Estimates for ideal, clean interfaces

Calculations on YSb (100) on ScAuSn (100) with ML-estimated r²SCAN+rVV10 (remark: this method failed a lab check: work of separation) yield an interfacial work of separation of 1.9 J m⁻². With ML-estimated r²SCAN+rVV10, we obtain for MgPd (100) on MnPS3 (001) (remark: this method failed a lab check: work of separation) an interfacial work of separation of 1.1 J m⁻². With ML-estimated r²SCAN+rVV10, we obtain for V3Sb (100) on ThN (100) an interfacial work of separation of 2.5 J m⁻². With ML-estimated r²SCAN+rVV10, we obtain for Pd4Se (001) on VTc (111) an interfacial work of separation of 5 J m⁻². Calculations on FeNi3 (111) on Sb2Te3 (0001) with ML-estimated r²SCAN+rVV10 (remark: this method failed a lab check: work of separation) yield an interfacial work of separation of 1.5 J m⁻². With ML-estimated r²SCAN+rVV10, we obtain for TiSb2 (112) on YIr2 (111) an interfacial work of separation of 3.3 J m⁻². Calculations on Fe3Al2Si4 (010) on AgScO2 (0001) with ML-estimated r²SCAN+rVV10 (remark: this method failed a lab check: work of separation) yield an interfacial work of separation of 2.8 J m⁻². With ML-estimated r²SCAN+rVV10, we obtain for BaF2 (111) on DyCl3 (010) an interfacial work of separation of 0.2 J m⁻². With ML-estimated r²SCAN+rVV10, we obtain for Nb3B2 (111) on trigonal La2O3 (0001) (remark: this method failed a lab check: work of separation) an interfacial work of separation of 1.8 J m⁻². Calculations on Ni3Si (110) on BaBr2 (001) with ML-estimated r²SCAN+rVV10 (remark: this method failed a lab check: work of separation) yield an interfacial work of separation of 1 J m⁻². Calculations on MgGeP2 (100) on cubic ZnS (110) with ML-estimated r²SCAN+rVV10 yield an interfacial work of separation of 0.7 J m⁻². Calculations on RbAgO (110) on GdNbO4 (010) with ML-estimated r²SCAN+rVV10 yield an interfacial work of separation of 0.5 J m⁻².